Machine-learning estimates for possibly hypothetical materials (not calculations)

compound	symmetry	case	theory	remark	result
tetragonal Mn2Ga3	P4/mmm	(001)-oriented surface	ML-r2SCAN meta-GGA	-	electron work function 4.25 eV
trigonal PdCrSe3	P-31m	-	ML-HSE06 hybrid DFT	-	predicted bandgap energy 0.00 eV
orthorhombic Na4BaCl6	Cmcm	missing sodium atom, under the most favorable growth conditions for the defect	ML-r2SCAN+rVV10 with HSE06 band edges	further charges may be stable	energy of defect formation with the Fermi level at the gap centre -0.16 eV
Zr4N3	Pm-3m	-	ML-r2SCAN meta-GGA	-	resistivity ρ at 300 K 43.9 uOhm cm
tetragonal SeNiGa6	P4/mmm	-	ML-r2SCAN meta-GGA	-	shear modulus of elasticity 28.0 GPa
triclinic ordered W0.25Mo0.75Se2	P1	-	ML-HSE06, on the structure from r2SCAN+rVV10	-	high-frequency dielectric constant (HSE06) 12.1
Ag5(VO4)Te	P4/nmm	-	ML-r2SCAN meta-GGA	-	hole effective mass 0.70 m_0
monoclinic ordered HgSnSb0.5P1.5	P21	gallium substitutional on tin, under the most favorable growth conditions for the defect	ML-r2SCAN with HSE06 band edges	further charges may be stable	energy of defect formation with the Fermi level at the gap centre 0.60 eV
PbHfxTi1−xO3 (x = 0.25)/NaNbO3 interface on LSAT(001)	-	-	an ML model of a dielectric-dependent hybrid with spin–orbit coupling	this method failed a lab check	CBO (NaNbO3 − PbHf0.25Ti0.75O3) -0.17 eV
Ga(010)/β-YF3-structured YF3(010)	-	-	ML-r2SCAN+rVV10	this method failed a lab check	work of separation W_sep 0.24 J m-2
cubic Li6Mo3Cl13	Fm-3m	-	ML-r2SCAN meta-GGA	-	shear modulus of elasticity 12.0 GPa
monoclinic Cd3Sn2S19F8	C2/m	-	ML-r2SCAN+rVV10	without LO-TO splitting	highest Γ-point phonon frequency 613 1/cm
a-SiBaON (24.6 at.% Si, 17.8 at.% Ba, 39.2 at.% O and 18.5 at.% N)	-	-	ML-r2SCAN+rVV10	a learned potential made the glass	Young's modulus (Y) 68 GPa
Fm-3m Co(100)/P2/c InNbO4(110) interface	-	-	ML-r2SCAN+rVV10 with HSE06 band edges	this method failed a lab check	n-type Schottky barrier height 1.30 eV
rhombohedral PrCrN3	R3c	(11-20)-oriented surface	ML-r2SCAN meta-GGA	4f levels left out	ionization potential (IP) 5.15 eV
InxGa1−xAs (x = 0.75)/In0.4375Ga0.5625As0.0625P0.4375Sb0.5 interface on AlAs(110)	-	-	ML-HSE06 with spin–orbit coupling	this method failed a lab check	CBO (In0.4375Ga0.5625As0.0625P0.4375Sb0.5 − In0.75Ga0.25As) 0.40 eV
cubic ordered Mg0.25Cd0.75S	P-43m	cadmium-on-magnesium antisite defect, under the most favorable growth conditions for the defect	ML-r2SCAN+rVV10 with HSE06 band edges	further charges may be stable	energy of defect formation with the Fermi level at the gap centre -0.05 eV
monoclinic ordered AuIn0.75Ga0.25	C2/m	-	ML-r2SCAN meta-GGA	-	predicted bandgap energy 0.00 eV
monolayer ZrS3 on In(001)	-	-	ML-r2SCAN+rVV10 with HSE06 band edges	this method failed a lab check	n-type Schottky barrier height 0.07 eV
orthorhombic Y3Al4	Immm	-	ML-r2SCAN meta-GGA	-	bulk modulus B0 68 GPa
Fd-3m Gd2Sn2O7(110) grown on Fm-3m RbCl(100)	-	-	ML-r2SCAN+rVV10 with HSE06 band edges	4f levels left out	VBO (Gd2Sn2O7 − RbCl) 0.58 eV
P6/mmm YGa2(0001) on P4/nmm AcOBr(001)	-	-	ML-r2SCAN+rVV10 with HSE06 band edges	this method failed a lab check	n-type Schottky barrier height 0.67 eV
amorphous Ni63Si37 oxide	-	-	an ML model of a learned potential	-	density ρ 3.21 g cm⁻³
triclinic C5H4	P1	hydrogen vacancy (V_{H}) diffusion, path: the easiest	ML-r2SCAN on a learned potential's paths	-	migration energy 0.70 eV